Estimated by a model fitted to DFT

When a nearest-neighbor Mn(Zn)–Se(Te) pair in cubic zinc telluride ZnTe (F-43m, No. 216) is calculated with ML-predicted DFT-HSE06, the Eb for neutral pair from neutral constituents (isolated defects minus complex) is 0.25 eV.

We ran surrogate DFT-HSE06 on a nearest-neighbor In(Hf)–La(Zr) pair in monoclinic ordered Hf0.5Zr0.5O2 (Pc, No. 7) (ordered alloy) and found that its Eb for In(Hf)^• + La(Zr)^• ⇌ (In(Hf)-La(Zr))^•• (isolated defects minus complex) is 0.9 eV.

When Ag on Mg's site next to S on O's site in MgO (Fm-3m) is calculated with ML-predicted DFT-HSE06, the Eb for Ag(Mg)^• + S(O)^× ⇌ (Ag(Mg)-S(O))^• (isolated defects minus complex) is 1.06 eV.

We ran ML-predicted DFT-HSE06 on a substitutional bismuth impurity next to the vanadium interstitial in diamond cubic Si (Fd-3m, No. 227) and found that its Eb for Bi(Si)^• + vanadium(i)^• ⇌ (Bi(Si)-vanadium(i))^•• (isolated defects minus complex) is -0.15 eV.

When Fe on Cd's site next to P on Te's site in zinc-blende CdTe (F-43m) is calculated with ML-estimated DFT-HSE06, the Eb for neutral pair from neutral constituents (isolated defects minus complex) is 0.55 eV.

When Lu on Y's site next to Sc on Y's site in cubic Y2O3 (Ia-3) is calculated with ML-predicted DFT-HSE06, the Eb for Fermi energy at mid-gap (isolated defects minus complex) is 0.05 eV.

We ran surrogate DFT-HSE06 on Ti on C's site next to interstitial Cr in C (Fd-3m) and found that its Eb for Ti(C)^× + Cr(i)^•• ⇌ (Ti(C)-Cr(i))^•• (isolated defects minus complex) is 1.41 eV.

We ran estimated DFT-HSE06 on a nearest-neighbor Be(Si)–Sn(C) pair in 4H-SiC and found that its Eb for Be(Si)^× + Sn(C)^•• ⇌ (Be(Si)-Sn(C))^•• (isolated defects minus complex) is 3.44 eV.